ML-DFT (r2SCAN) predicts that the Mo(Ba) alloy at 500 K has a grain boundary segregation free energy of -2.56 eV.
ML-DFT (r2SCAN) predicts that the Al(Mo) alloy at 800 K has a grain boundary segregation free energy of -0.33 eV.